Estimated by a model fitted to DFT

Q: What does ML-predicted HSE06 give for a Be interstitial paired with a Ni interstitial in diamond cubic Si in Fd-3m?
A: The binding energy when E_F lies at the conduction band's bottom is 0.41 eV.

Task: estimate the estimated HSE06 result for Ba on Cu's site next to Ca on Cu's site in cuprite Cu2O.
Answer: Fermi-level-dependent binding energy at the valence band's top -0.1 eV

Task: estimate the surrogate HSE06 result for the Cl_Si substitutional defect and Bi occupying one Si site side by side in 4H-SiC in P63mc.
Answer: binding energy, neutral complex from neutral partners 1.25 eV

Q: What does ML-estimated HSE06 give for Cl on O's site next to interstitial Co in α-Al2O3 in R-3c?
A: The binding energy (positive if they attract) (Cl_O(+1) + Co_i(0) → Cl_O–Co_i(+1)) is 0.38 eV.

Task: estimate the estimated HSE06 result for Al on C's site next to interstitial vanadium (V, which isn't a vacancy) in C in Fd-3m.
Answer: binding energy of the complex (positive means attraction) for Al_C^-1 + vanadium_i^0 -> (Al_C–vanadium_i)^-1 1.13 eV

Q: What does ML-predicted HSE06 give for F on N's site next to a vacancy of B in zinc-blende BN?
A: The binding energy associated with F_N(+1) + v_B(-3) → F_N–v_B(-2) is 4.9 eV.

Task: estimate the ML-predicted HSE06 result for the Cr_i-N_i complex in bixbyite Sc2O3.
Answer: binding energy with the Fermi level at the conduction band's bottom 0.46 eV

Task: estimate the ML-predicted HSE06 result for Ag on Cd's site next to Sr on Cd's site in zinc-blende CdTe.
Answer: pair binding energy for a Fermi level at the conduction band's bottom 0.03 eV

Q: What does ML-HSE06 give for interstitial Cr next to interstitial O in germanium?
A: The binding energy (positive if they attract) (Cr_i(0) + O_i(0) → Cr_i–O_i(0)) is 0.57 eV.

Task: estimate the ML-estimated HSE06 result for the 1NN complex of substitutional Mo on the Ga site with Si occupying one As site in zinc-blende GaAs.
Answer: fixed-charge binding energy for Mo_Ga(0) + Si_As(-1) → Mo_Ga–Si_As(-1) 0.19 eV

Task: estimate the ML-estimated HSE06 result for Ca on Ti's site next to F on O's site in anatase TiO2 in I41/amd.
Answer: charge-conserving binding energy for Ca_Ti(0) + F_O(+1) → Ca_Ti–F_O(+1) 0.34 eV

Task: estimate the estimated HSE06 result for the N-on-O substitution as a nearest neighbour of the Zn_Si substitutional defect in α-quartz SiO2 in P3221.
Answer: binding energy (positive if they attract) (between neutral defects) 2.73 eV

Task: estimate the estimated HSE06 result for substitutional strontium on the molybdenum sublattice beside copper substituting for molybdenum in 2H-MoS2.
Answer: binding energy (positive if they attract) (Fermi level at mid-gap) 0.91 eV

Task: estimate the surrogate HSE06 result for a nearest-neighbor pair of Sn substituting for Zr and Mg at a Zr site in monoclinic ZrO2.
Answer: binding energy of the complex formed via Mg_Zr(-2) + Sn_Zr(-2) → Mg_Zr–Sn_Zr(-4) -0.41 eV

Task: estimate the surrogate HSE06 result for Na in place of one Zn atom next to a Na_i interstitial in wurtzite ZnO in P63mc.
Answer: reaction energy gain for Na_Zn(-1) + Na_i(+1) → Na_Zn–Na_i(0) 0.74 eV

Q: What does ML-predicted HSE06 give for W at a Hf site beside Re at a Hf site in monoclinic HfO2 in P21/c?
A: The binding energy (positive if they attract) (between neutral defects) is 0.13 eV.

Q: What does surrogate HSE06 give for substitutional carbon on the oxygen sublattice paired with a hafnium vacancy in zircon-type HfSiO4?
A: The Fermi-level-dependent binding energy at the conduction band's bottom is -2.15 eV.

Q: What does ML-HSE06 give for a complex of Sn substituting for Al and the O-on-N substitution at nearest-neighbour separation in wurtzite AlN?
A: The binding energy (positive if they attract) (between neutral defects) is 2.97 eV.

Q: What does ML-estimated HSE06 give for the F_S-Na_Zn complex in zinc-blende ZnS?
A: The binding energy, neutral complex from neutral partners is 4.35 eV.

Task: estimate the ML-estimated HSE06 result for a nearest-neighbor pair of a Fe_i interstitial and Mg at a Si site in β-Si3N4.
Answer: energy released by the reaction Mg_Si(0) + Fe_i(+2) → Mg_Si–Fe_i(+2) 2.71 eV

Task: estimate the ML-estimated HSE06 result for Fe on Ge's site next to Sb on Ge's site in rutile GeO2 in P42/mnm.
Answer: binding energy (positive if they attract) (between neutral defects) 2.91 eV

Task: estimate the ML-predicted HSE06 result for a complex of an extra, interstitial sodium atom and interstitial nickel in In0.5Ga0.5As, with In and Ga in alternate (001) planes (the real alloy is mostly random).
Answer: stabilization energy of the pair in Na_i(+1) + Ni_i(0) → Na_i–Ni_i(+1) 0.13 eV

Q: What does surrogate HSE06 give for a single Na interstitial immediately neighbouring Si on the As sublattice in zinc-blende AlAs in F-43m?
A: The reaction energy gain for Si_As(-1) + Na_i(+1) → Si_As–Na_i(0) is 0.48 eV.

Q: What does ML-estimated HSE06 give for Li on Sn's site next to Na on Sn's site in litharge-type SnO?
A: The pair binding energy (Li_Sn(-1) + Na_Sn(-1) + 2 h⁺ → Li_Sn–Na_Sn(0)) is 0.24 eV.

Task: estimate the ML-HSE06 result for the Mg-on-In substitution in the first coordination shell of one Na atom in an interstitial position in bixbyite In2O3.
Answer: complex binding energy for total charge 0 0.65 eV

Q: What does surrogate HSE06 give for Nb occupying one Ca site adjacent to the Ca vacancy in alpha-CaF2?
A: The association energy for Nb_Ca(+2) + v_Ca(-2) → Nb_Ca–v_Ca(0) is 1.69 eV.

Q: What does surrogate HSE06 give for the Mo_Ce-Sn_Ce pair in cubic CeO2?
A: The binding energy (positive if they attract) (Fermi level at mid-gap) is 0.37 eV.

Q: What does ML-HSE06 give for the Be_O-In_Be complex in wurtzite BeO in P63mc?
A: The binding energy (Fermi level at the conduction band's bottom) is 1.16 eV.

Task: estimate the surrogate HSE06 result for the Sn-on-In substitution immediately neighbouring substitutional Ti on the Ga site in crystalline InGaZnO4, with Ga and Zn ordered in rows.
Answer: binding energy (positive if they attract) (Sn_In(+1) + Ti_Ga(+1) → Sn_In–Ti_Ga(+2)) -0.28 eV

Task: estimate the ML-HSE06 result for the 1NN complex of a single Na atom replacing Zn with the Mn-on-Zn substitution in zinc-blende ZnSe.
Answer: binding energy evaluated at mid-gap 0.11 eV

Q: What does ML-estimated HSE06 give for a complex of antimony at a magnesium site and a missing oxygen atom in MgO in Fm-3m?
A: The binding energy of the +3 complex is 0.74 eV.

Task: estimate the ML-predicted HSE06 result for the Y_Ga-Mn_i complex in zinc-blende GaP.
Answer: energy released by the reaction Y_Ga(0) + Mn_i(+2) → Y_Ga–Mn_i(+2) 0.23 eV